Learned estimates of DFT results for materials that may not exist (not first-principles results).

ML-r2SCAN+rVV10 gives Ccce AuSn4(010) on R-3m B6O(10-11) (remark: this method failed a lab check) an interfacial work of separation of 2.20 J/m^2. ML-r2SCAN predicts that CoHfO3 (R3c, No. 161) has an incompressibility of 189 GPa. ML-PBEsol predicts that a (001)-oriented surface of Zr12Si2CN9 (I4mm, No. 107) has an E_surf of 1.38 J/m^2. ML-r2SCAN+rVV10 predicts that amorphous Si-Ge-Te (27 at.% Ge and 25 at.% Te, balance Si) (remark: a learned potential made the glass) has a formation energy of 0.14 eV per atom. ML-LDA predicts that a neutral nitrogen vacancy defect (Vac_N) in Zn6Sc5N9 (R-3m, No. 166) (N-rich regime) has a defect formation enthalpy ΔHf of 0.54 eV. ML-r2SCAN+rVV10 gives palladium monosilicide (011) with a titanium nitride (001) overlayer (remark: this method failed a lab check) an interfacial work of separation of 1.56 J/m^2. ML-r2SCAN gives V4NbCN4 (P63/mmc) a heat of formation of -1.13 eV per atom. ML-TASK gives MgBeZnBSe4 (P-1, No. 2) an estimated band gap of 2.92 eV. ML-r2SCAN+rVV10 gives P-6m2 MoP(10-10) on Immm Rb2PtS2(013), fit 3 (remark: this method failed a lab check) an interfacial work of separation of 0.68 J/m^2. ML-r2SCAN+rVV10 gives I41/a CaWO4(101) on I4/mmm SrO2(001) (remark: this method failed a lab check) an interfacial work of separation of 0.56 J/m^2. ML-r2SCAN+rVV10 with HSE06 band edges gives palladium(110)/monolayer MoSi2N4 (remark: this method failed a lab check) a Schottky barrier height for electrons of 0.45 eV. ML-r2SCAN+rVV10 gives amorphous Ge4Te42S54 (remark: a learned potential made the glass) a Young's modulus (Y) of 15.9 GPa. ML-r2SCAN with HSE06 band edges predicts that an oxygen vacancy defect (Vac_O) in NaPuO3 (Pnma, No. 62) (remark: further charges may be stable) has a charge-state transition level (-1/0) referenced to the VBM of 2.12 eV. ML-r2SCAN gives Mg2Pd3Ag (Cmmm, No. 65) a plasma frequency of 6.10 eV. ML-r2SCAN+rVV10 gives C21H21NO (P1, No. 1) a heat of formation of -0.06 eV per atom. ML-r2SCAN predicts that a (10-12)-oriented surface of Y6TiNb2Co6Ni (P6_3/mmc, No. 194) has an E_surf of 1.57 J/m^2. ML-r2SCAN+rVV10 predicts that BaCuSn2Se4 (Cmcm, No. 63) has an estimated band gap of 0.00 eV. ML-r2SCAN+rVV10 predicts that yttrium niobate (010) deposited on zinc selenide (100), coincidence cell 2 (remark: this method failed a lab check) has an interfacial work of separation of 0.68 J/m^2. ML-r2SCAN+rVV10 with HSE06 band edges gives tantalum(110)/monolayer zirconium disulfide (remark: this method failed a lab check) a Schottky barrier height for electrons of 0.66 eV. ML-r2SCAN+rVV10 gives amorphous Bi-Nb-Si-O (cation ratio Bi:Nb:Si = 46:30:24) (remark: a learned potential made the glass) a formation energy of -2.30 eV per atom. ML-r2SCAN gives BaMgPdAg (I4mm, No. 107) an incompressibility of 38.5 GPa. ML-HSE06 predicts that RbAsClF3 (P-1, No. 2) has an estimated band gap of 5.84 eV. an ML model of a dielectric-dependent hybrid + SOC gives β-Al1.5In0.25Ga0.25O3/β-Al1.25In0.25Ga0.5O3, pseudomorphic on β-Al0.75Ga1.25O3(001) (remark: this method failed a lab check) an Ec(second layer) - Ec(first layer) of -0.22 eV. an ML model of the study of a defect (r2SCAN, against HSE06's band edges) gives the cobalt interstitial (Co_i) in Mg2TaN3 (Cmc2_1, No. 36) (remark: further charges may be stable) a defect formation energy (DFE) with EF at the center of the band gap, under defect-favoring growth conditions of 3.36 eV. ML-r2SCAN+rVV10 predicts that Ba20CuSb6Pt2Rh3 (Cmmm) has a shear modulus G of 12.9 GPa. ML-HSE06 + SOC predicts that InAs0.25P0.75/Zn0.25Cd0.3125Mg0.4375S0.5Se0.5, pseudomorphic on InP(001) (remark: this method failed a lab check) has an Ec(second layer) - Ec(first layer) of 0.45 eV. ML-r2SCAN+rVV10 gives zirconium dihydride (112) deposited on rhombohedral lanthanum aluminate (11-20), coincidence cell 2 (remark: this method failed a lab check) an interfacial work of separation of 1.61 J/m^2. ML-r2SCAN predicts that a (010)-oriented surface of ZnCd3Si4As8 (P1, No. 1) has an E_surf of 0.63 J/m^2. ML-r2SCAN+rVV10 gives a (001)-oriented surface of Mg2Ti6Zn (Fmmm, No. 69) an E_vac − EF of 3.81 eV. ML-r2SCAN predicts that Ta6PH2 (P4/mmm) has an incompressibility of 212 GPa. ML-r2SCAN+rVV10 predicts that CsMgThS3 (Cmcm, No. 63) has an estimated band gap of 0.00 eV. ML-r2SCAN predicts that NbCo4Ru (F-43m) has a heat of formation of -0.05 eV per atom.